## ZnMnTe<sub>2</sub> (P3m1, trigonal)
ML-r2SCAN results
estimated band gap: 1.85 eV

## β-AlIn0.5Ga0.5O3/β-In0.25Ga1.75O3 on β-Al0.5Ga1.5O3(−201)
an ML model of a dielectric-dependent hybrid with spin–orbit coupling results
remark: this method failed a lab check
CBO (β-In<sub>0.25</sub>Ga<sub>1.75</sub>O<sub>3</sub> relative to β-AlIn<sub>0.5</sub>Ga<sub>0.5</sub>O<sub>3</sub>): -0.30 eV

## junction between AlAs<sub>1−x</sub>Sb<sub>x</sub> (x = 0.875) and In<sub>x</sub>Al<sub>1−x</sub>P (x = 0.5625) (substrate: InP(001))
ML-HSE06 with spin–orbit coupling results
remark: this method failed a lab check
VBO (AlAs<sub>0.125</sub>Sb<sub>0.875</sub> relative to In<sub>0.5625</sub>Al<sub>0.4375</sub>P): 0.90 eV

## CsBe3In5Br12 (Cm), O on Br's site
ML-HSE06 results
remark: further charges may be stable
E(+/0) - E<sub>VBM</sub>: 0.67 eV

## Mo12P7 (P63/mmc)
ML-r2SCAN results
plasma frequency: 2.57 eV

## non-crystalline Se<sub>53</sub>S<sub>47</sub> (at.%)
ML-r2SCAN+D3 results
remark: a learned potential made the glass
per-atom formation energy: 0.08 eV atom⁻¹

## Ti<sub>2</sub>AgBr<sub>3</sub>Cl<sub>8</sub>F<sub>4</sub> (P-1, triclinic)
ML-HSE06 results
estimated band gap: 1.51 eV

## junction between In<sub>x</sub>Al<sub>1−x</sub>As (x = 0.6875) and Hg<sub>0.5</sub>Cd<sub>0.5</sub>Se<sub>0.625</sub>Te<sub>0.375</sub> (substrate: GaSb(110))
ML-HSE06 with spin–orbit coupling results
remark: this method failed a lab check
VBO (In<sub>0.6875</sub>Al<sub>0.3125</sub>As relative to Hg<sub>0.5</sub>Cd<sub>0.5</sub>Se<sub>0.625</sub>Te<sub>0.375</sub>): -0.07 eV

## NdPu<sub>4</sub>B<sub>7</sub>O<sub>24</sub> (P-1, triclinic)
ML-HSE06 results
remark: 4f levels left out
estimated band gap: 2.72 eV

## Cr(110)–CoSi<sub>2</sub>(111) interface
ML-r2SCAN+rVV10 results
remark: this method failed a lab check
W<sub>sep</sub>: 4.09 J m-2

## Nb<sub>6</sub>C<sub>2</sub>O (C2/m, monoclinic)
ML-r2SCAN results
plasma frequency: 3.82 eV

## Ga<sub>3</sub>Ni<sub>3</sub>GePt (R3, rhombohedral)
ML-r2SCAN results
remark: without LO-TO splitting
top zone-centre optical mode: 267 cm^-1

## Ta<sub>3</sub>Y in contact with amorphous HfO<sub>2</sub>, with 4.5 interfacial O atoms per nm²
ML-r2SCAN results
remark: a learned potential made the glass
W<sub>sep</sub> (unrelaxed): 3.41 J m-2

## RhSn<sub>2</sub>/β-Ga<sub>2</sub>O<sub>3</sub>(001) Schottky contact
ML-r2SCAN with HSE06 band edges results
remark: this method failed a lab check
n-type Schottky barrier: 0.95 eV

## Ni<sub>2</sub>P<sub>2</sub>O<sub>7</sub> (Cc, monoclinic), one nickel and one phosphorus atom with their lattice sites swapped, charge: 0
ML-r2SCAN+U results
energy cost of swapping two nearby atoms: 3.89 eV

## CTe<sub>8</sub>Se<sub>7</sub>O<sub>32</sub> (P1, triclinic)
ML-HSE06 results
estimated band gap: 4.31 eV

## Y<sub>4</sub>MgSc<sub>4</sub>CoTe (P3m1, trigonal)
ML-r2SCAN results
E<sub>f</sub>: -0.30 eV atom⁻¹

## BaBr<sub>2</sub> (P-62m, hexagonal)
ML-r2SCAN and r2SCAN+rVV10 results
electronic part of the relative permittivity (ε<sub>el</sub>): 3.55

## Nd<sub>3</sub>RuCr<sub>5</sub> (P-62m, hexagonal), neutral V<sub>Ru</sub> center, ruthenium chemical potential at its upper limit
ML-r2SCAN results
formation energy: 1.93 eV

## Ba2AlNbS6 (R-3m, #166)
ML-r2SCAN results
electron effective mass m*: 0.40 m_0

## TiNbTe3 (Cm)
ML-r2SCAN results
compression modulus: 48.0 GPa

## CsGaH3 (C2/m)
ML-r2SCAN results
shear modulus G: 6.2 GPa

## Y<sub>4</sub>Sc<sub>3</sub>Ga<sub>37</sub>Fe<sub>3</sub>Pt<sub>6</sub> (P4mm, tetragonal)
ML-r2SCAN results
E<sub>f</sub>: -0.52 eV atom⁻¹

## Gd<sub>8</sub>MgAu<sub>4</sub>O<sub>19</sub> (P3, trigonal)
ML-r2SCAN results
static dielectric constant κ: 16.4

## Co/4H-SiC(0001) Schottky contact
ML-r2SCAN with HSE06 band edges results
remark: this method failed a lab check
n-type Schottky barrier: 1.61 eV

## BaMg<sub>3</sub>CdS<sub>5</sub> (R3m, rhombohedral), T = 300 K
ML-r2SCAN+rVV10 results
isotope-pure lattice thermal conductivity (LTC): 3.7 W/(m·K)

## amorphous In12Ge10Se78
ML-r2SCAN results
remark: a learned potential made the glass
low-frequency dielectric constant: 11.7

## W alloyed with Hg (T = 600 K)
ML-r2SCAN results
free energy of solute segregation to grain boundaries: -1.77 eV

## Sr2ZnN (Cmcm)
ML-r2SCAN results
remark: without LO-TO splitting
top zone-centre optical mode: 409 cm^-1

## Cs<sub>4</sub>HgSb<sub>2</sub> (R-3m, rhombohedral)
ML-r2SCAN+rVV10, quasi-harmonic to first order results
mean linear thermal expansion coefficient at 300 K from r2SCAN: 27.3 ppm/°C

## (332)-oriented Y<sub>4</sub>Cr<sub>2</sub>B<sub>3</sub> surface (I4/m, tetragonal)
ML-r2SCAN results
work function Φ: 3.19 eV

## Ba<sub>2</sub>GeSe<sub>4</sub> (Pnma, orthorhombic), La<sub>Ba</sub> center, growth conditions most conducive to defect formation
ML-r2SCAN with HSE06 band edges results
remark: further charges may be stable
formation energy for E<sub>F</sub> in the middle of the band gap: 0.42 eV